Neural-network predictions for real and hypothetical materials

Q: What does ML-r2SCAN give for a largely disordered CrHf gate electrode on a-HfSiO4, with 2 interfacial O atoms per nm² (remark: a learned potential made the glass; this method failed a lab check)?
A: The effective work function is 3.86 eV.

Task: estimate the ML-r²SCAN+rVV10 result for C12H18N4O in P-1.
Answer: electron effective mass 6.2 mₑ